# Neural-network predictions for known or invented materials (not first-principles results)

With ML-r2SCAN+rVV10, we obtain for AgHgS₄Ta (Cmcm, #63) (calculated at 300 K) a frequency below which heat is carried (90%) of 117 cm-1.
Calculations on N₂S₃Y₄ (Pnnm, #58) (calculated at 300 K) with ML-DFT (r2SCAN) yield a frequency below which heat is carried (90%) of 176 cm-1.